Fe8Al18Cu5 (#148); ML-DD-r2SCANH; estimated band gap: 0.12 eV
Sr2CuZn2P3 (P63/mmc); ML-DD-r2SCANH with spin-orbit coupling; estimated band gap: 0.81 eV